{"formula": "Sc3RuHf3", "sg": "No. 62", "case": "neutral Sc vacancy, scandium chemical potential at its upper limit", "xc": "ML-r²SCAN", "defect formation energy (no ionic relaxation) [eV]": 2.56}
{"formula": "CaNi2Sb2", "sg": "I4/mmm", "case": "neutral Ca vacancy, Ca-rich", "xc": "ML-r²SCAN", "defect formation energy (no ionic relaxation) [eV]": 3.06}
{"formula": "Sr12Ca2SnPd2S2O14", "sg": "No. 2", "case": "neutral Sn vacancy, tin chemical potential at its upper limit", "xc": "ML-r²SCAN", "defect formation energy (no ionic relaxation) [eV]": 6.5}
{"formula": "CaAl2Te2S2", "sg": "No. 166", "case": "neutral S vacancy, sulfur chemical potential at its upper limit", "xc": "ML-r²SCAN+rVV10", "defect formation energy (no ionic relaxation) [eV]": 4.22}
{"formula": "C13H9BrN2", "sg": "No. 2", "case": "neutral Br vacancy, bromine chemical potential at its upper limit", "xc": "ML-r²SCAN+rVV10", "defect formation energy (no ionic relaxation) [eV]": 3.01}
{"formula": "Sb2ZnO4", "sg": "I4/mmm", "case": "neutral Sb vacancy, Sb-rich", "xc": "ML-r²SCAN", "defect formation energy (no ionic relaxation) [eV]": 6.9}
{"formula": "CdS", "sg": "No. 84", "case": "neutral Cd vacancy, cadmium chemical potential at its upper limit", "xc": "ML-r²SCAN", "defect formation energy (no ionic relaxation) [eV]": 4.46}
{"formula": "Mn4PtCu2Al", "sg": "No. 166", "case": "neutral Al vacancy, aluminum chemical potential at its upper limit", "xc": "ML-r²SCAN", "defect formation energy (no ionic relaxation) [eV]": 2.29}
{"formula": "BaRh2Ge2", "sg": "No. 139", "case": "neutral Rh vacancy, rhodium chemical potential at its upper limit", "xc": "ML-r²SCAN", "defect formation energy (no ionic relaxation) [eV]": 2.44}
{"formula": "Ca2OsIrO6", "sg": "No. 12", "case": "neutral Ir vacancy, iridium chemical potential at its upper limit", "xc": "ML-r²SCAN", "defect formation energy (no ionic relaxation) [eV]": 3.84}
{"formula": "SnSeS", "sg": "No. 115", "case": "neutral Se vacancy, selenium chemical potential at its upper limit", "xc": "ML-r²SCAN+rVV10", "defect formation energy (no ionic relaxation) [eV]": 2.13}
{"formula": "YGa3", "sg": "No. 139", "case": "neutral Y vacancy, yttrium chemical potential at its upper limit", "xc": "ML-r²SCAN", "defect formation energy (no ionic relaxation) [eV]": 3.34}